Machine-learning estimates, not calculations

rhombohedral RbTbSe2(0001) with a cubic TaC(100) overlayer | ML-r2SCAN+rVV10 (remark: this method failed a lab check: work of separation) | ideal work of separation: 0.28 J m-2
P63/mmc Hf3Al3C5(0001) on I4/mmm In(101) | ML-r2SCAN+rVV10 | ideal work of separation: 2.02 J m-2
tetragonal ZrS(001) with a tetragonal Ni2B(110) overlayer | ML-r2SCAN+rVV10 | ideal work of separation: 2.33 J m-2
cubic Li3Sb(111) with a rhombohedral Ba2NF(0001) overlayer | ML-r2SCAN+rVV10 | ideal work of separation: 0.69 J m-2
cubic CaSe(100) with an orthorhombic Ag3PS4(100) overlayer | ML-r2SCAN+rVV10 | ideal work of separation: 0.57 J m-2
Au(001)/γ-LiAlO2-type LiAlO2(100) interface | ML-r2SCAN+rVV10 (remark: this method failed a lab check: a work of adhesion's change between two substrates) | ideal work of separation: 0.56 J m-2
rhombohedral NaHoS2(0001) with a monoclinic YTaO4(010) overlayer | ML-r2SCAN+rVV10 | ideal work of separation: 0.41 J m-2
rhombohedral Ge4As2Te7(0001) with an orthorhombic BaCu2Se2(100) overlayer | ML-r2SCAN+rVV10 | ideal work of separation: 0.63 J m-2
tetragonal MnAl(001) with a rhombohedral Pt3Te4(0001) overlayer | ML-r2SCAN+rVV10 | ideal work of separation: 1.8 J m-2
Co(0001)/rock salt-type TaC(110) interface | ML-r2SCAN+rVV10 (remark: this method has passed no lab check, and failed one on pairs that react) | ideal work of separation: 4.5 J m-2
cubic Pd(111) with a tetragonal YSi2(001) overlayer | ML-r2SCAN+rVV10 | ideal work of separation: 4.09 J m-2
P63/m Nb3Te4(10-10) on F-43m HfPdSn(110) | ML-r2SCAN+rVV10 (remark: this method failed a lab check: work of separation) | ideal work of separation: 1.6 J m-2
Im-3m Mo(110) on P42/m PdS(101) | ML-r2SCAN+rVV10 (remark: this method failed a lab check: work of separation) | ideal work of separation: 3.35 J m-2
P63/mmc Nb2AlC(0001) on Fm-3m CsH(100) | ML-r2SCAN+rVV10 (remark: this method failed a lab check: work of separation) | ideal work of separation: 0.96 J m-2
tetragonal PbTiO3(100) with a hexagonal MoN(10-10) overlayer | ML-r2SCAN+rVV10 (remark: this method failed a lab check: work of separation) | ideal work of separation: 2.21 J m-2
hexagonal Zr5Al3C(0001) with a hexagonal MoC(10-10) overlayer | ML-r2SCAN+rVV10 | ideal work of separation: 4.47 J m-2
P21/m ZrS3(001) on Pna21 ZnSiN2(010) | ML-r2SCAN+rVV10 | ideal work of separation: 0.38 J m-2
trigonal MgI2(0001) with a cubic VRh3(111) overlayer | ML-r2SCAN+rVV10 (remark: this method failed a lab check: work of separation) | ideal work of separation: 0.61 J m-2
Im-3m V(100) on Fm-3m SrF2(110) | ML-r2SCAN+rVV10 (remark: this method failed a lab check: work of separation) | ideal work of separation: 0.81 J m-2
rhombohedral CuRhO2(01-12) with a tetragonal Ta2Si(101) overlayer | ML-r2SCAN+rVV10 (remark: this method failed a lab check: work of separation) | ideal work of separation: 3.22 J m-2
triclinic HfZrO4(101) [baddeleyite (-101)] with a cubic Sr3SnO(100) overlayer | ML-r2SCAN+rVV10 (remark: this method failed a lab check: work of separation) | ideal work of separation: 1.37 J m-2
cubic Rh(111) with a hexagonal Ru(10-10) overlayer | ML-r2SCAN+rVV10 | ideal work of separation: 5.32 J m-2
orthorhombic Zr3AlN(001) with an orthorhombic MoP2(010) overlayer | ML-r2SCAN+rVV10 | ideal work of separation: 2.64 J m-2
cubic Li2S(110) with an orthorhombic OsP2(101) overlayer | ML-r2SCAN+rVV10 | ideal work of separation: 0.87 J m-2